ML estimates:

ErNi₂B₂C [I4/mmm, no. 139], single B ↔ Ni site swap, charge: 0
functional: ML-r²SCAN
formation energy of a pair of neighbouring anti-site defects: 2.55 eV

Ti3Mn3Pd12C5 [I4mm], Mn and Ti on each other's sites, charge: 0
functional: ML-r²SCAN
formation energy of a pair of neighbouring anti-site defects: 0.28 eV

CdAgSbS [R3m, no. 160], single Ag ↔ Cd site swap, charge: 0
functional: ML-r2SCAN+rVV10
formation energy of a pair of neighbouring anti-site defects: 0.15 eV

bismuth copper oxysulfide [P4/nmm, no. 129], single Bi ↔ Cu site swap, charge: 0
functional: ML-r²SCAN
formation energy of a pair of neighbouring anti-site defects: 3.42 eV